Estimated by a model fitted to DFT

With ML-estimated r2SCAN+rVV10, we obtain for the C15 ScNi2(100)/C15 MgCu2(110) interface a work of separation (WoS) of 3.32 J/m2. With ML-estimated r2SCAN+rVV10, we obtain for R3m CsGeI3(11-20) on Fm-3m MgS(100) a work of separation (WoS) of 0.2 J/m2. Calculations on the tetragonal AlInP2(100) [zincblende (110)]/cubic gallium nitride (110) interface with ML-estimated r2SCAN+rVV10 yield a work of separation (WoS) of 1.85 J/m2. Calculations on Fd-3m LaRu2(100) on I4/mcm TiSb2(101) with ML-estimated r2SCAN+rVV10 yield a work of separation (WoS) of 2.72 J/m2.